{"formula": "ZnCaTiO(PO₄)₂", "sg": "Pnma", "xc": "ML-r2SCAN+U shifted to the HSE06 gap", "refractive index at long wavelengths": 1.77}
{"formula": "AlGaAs₂(001) contacted by WIr₃", "xc": "ML-r2SCAN with HSE06 band edges", "remark": "this method failed a lab check", "hole barrier [eV]": 0.82}